Machine-learning estimates, not calculations

surrogate HSE06 predicts that the Ca-on-Ge substitution with the La_Ge substitutional defect as its nearest neighbour in rutile GeO2 (P42/mnm) (remark: shallow levels aren't counted) has a ε(-2/-3) measured down from the conduction band edge of 1.69 eV.
ML-predicted HSE06 gives an arsenic atom occupying a carbon site next to a chlorine interstitial in C (Fd-3m) (remark: shallow levels aren't counted) a transition level above valence band (+2/+1) of 1.66 eV.
ML-predicted HSE06 predicts that Cl on O's site next to P on O's site in sinoite (Si2N2O) has a fixed-charge binding energy for Cl_O(-1) + P_O(-1) → Cl_O–P_O(-2) of -0.14 eV.
ML-predicted HSE06 predicts that iodine on the oxygen site paired with rhenium on the zirconium site in monoclinic ZrO2 (P21/c) (remark: shallow levels aren't counted) has a transition level above valence band (+6/+4) of 0.22 eV.